Crystal & Symmetry & Theory & Bulk modulus [GPa] \\
\hline
KPbC2O6 & C2/c & ML-r²SCAN & 41.6 \\
ZrNiGe2O7 & P1 & ML-r²SCAN+U & 155 \\
BaAl7Cu24 & Fm-3m & ML-r²SCAN & 126 \\
CaLiSb & Pnma & ML-r²SCAN & 39.7 \\